Calculated results with some random noise added

With approximate HSE06, we obtain for the Hf_Si-O_i complex in α-quartz SiO2 a neutral binding energy of 0.89 eV.